* monoclinic V3Ga2Au (C2/c, No. 15): ML-r2SCAN meta-GGA Im ε_inter at ħω = 1 eV 29
* orthorhombic GdY10Tl3Rh8Au2 (Ima2, No. 46): ML-r2SCAN meta-GGA Im ε_inter at ħω = 1 eV 36
* rhombohedral Au2W3Ga (R-3m, No. 166): ML-r2SCAN meta-GGA Im ε_inter at ħω = 1 eV 33
* rhombohedral ordered Ba0.25Ca0.75Al2 (R3m, No. 160): ML-r2SCAN meta-GGA Im ε_inter at ħω = 1 eV 32
* BaMg3Al4InGa7 (Amm2): ML-r2SCAN meta-GGA Im ε_inter at ħω = 1 eV 76
* MgRh14Ga (P4/mmm): ML-r2SCAN meta-GGA Im ε_inter at ħω = 1 eV 85
* monoclinic Mo2Sb3 (C2/m, No. 12): ML-r2SCAN meta-GGA Im ε_inter at ħω = 1 eV 19
* tetragonal PrHoMg2Sn2 (I4mm, No. 107): ML-r2SCAN meta-GGA Im ε_inter at ħω = 1 eV 23
* tetragonal Zr4PdGe (P4/mcc, No. 124): ML-r2SCAN meta-GGA Im ε_inter at ħω = 1 eV 43
* La4Br7Cl (Fm-3m): ML-r2SCAN meta-GGA Im ε_inter at ħω = 1 eV 6
* Ba2Ag3SnGe (Pmma): ML-r2SCAN meta-GGA Im ε_inter at ħω = 1 eV 19
* hexagonal PdTe (P63/mmc, No. 194): ML-r2SCAN meta-GGA Im ε_inter at ħω = 1 eV 44
* tetragonal TaPd6Au (P4/mmm, No. 123): ML-r2SCAN meta-GGA Im ε_inter at ħω = 1 eV 25
* rhombohedral Bi2SnTe (R-3m, No. 166): ML-r²SCAN+rVV10 Im ε_inter at ħω = 1 eV 99
* orthorhombic ClNb4 (Imma, No. 74): ML-r2SCAN meta-GGA Im ε_inter at ħω = 1 eV 45
* orthorhombic Bi3Se2Te (Immm, No. 71): ML-r²SCAN+rVV10 Im ε_inter at ħω = 1 eV 16